Estimated by a model fitted to DFT

surrogate HSE06 run on wurtzite GaN (P63mc), Ba on Ga's site next to C on Ga's site finished: association energy (Ba_{Ga}^× + C_{Ga}^• -> (Ba_{Ga}-C_{Ga})^•, positive means attraction) = 1.6 eV
estimated HSE06 run on m-hafnium(IV) oxide, hafnium divacancy (V_{Hf}–V_{Hf}) finished: association energy (EF = Ev + Eg/2, positive means attraction) = -1.72 eV
surrogate HSE06 run on diamond cubic Si (Fd-3m), Au on Si's site next to interstitial K finished: association energy (Au_{Si}^× + K_{i}^• -> (Au_{Si}-K_{i})^•, positive means attraction) = 0.3 eV